Estimates, from a fitted model

ML-estimated highest phonon frequency ω_max [cm⁻¹]:
Sr3CeRu2O9 is 734
Rb2IrBr6 is 229
Hg3As is 158
Eu2O6Sr3 is 513
H8TeO4N2 is 3177
PrVS4 is 470
rhombohedral PrCo3(LaO3)4 (R32) is 682
ErOs2 is 261
Rb2PdN2 is 1132
NaAuO2 (sodium aurate) is 585
Ba2Al3Ag is 270
Ca2ZnWO6 is 833
In0.01Sc0.99S is 336
ScB0.2Bi0.8O3 is 981
YbSi2Ru2 is 431
Ta4As is 264
Sn0.99V0.01S2 is 344
Ti0.8Sc0.2N is 629
Ru0.9Mo0.1O2 is 765
Y4C is 378
Gd0.1Y0.9O1.4H0.2 is 887
Hf5SiPb3 is 332
cubic Sn(AlO2)2 (Fd-3m) is 826
KAgN2 is 1487
P2Tc2O7 is 1111
Zr3SiO is 478
FeGeS3 is 432
BaScFeO4 is 744
CsBi2F7 is 458
Ca3HgF8 is 386
H3PtI5 is 1533
Ca2ZnTeO6 is 748